Approximate values from a learned model for possibly hypothetical materials (not first-principles results).

[ML-r2SCAN meta-GGA] Ca₃GeBi₄P in Fdd2 (remark: without LO-TO splitting): ω_max(Γ) = 280 cm⁻¹
[ML-r2SCAN meta-GGA] SrLaCuN₂ in C2/m (remark: without LO-TO splitting): ω_max(Γ) = 583 cm⁻¹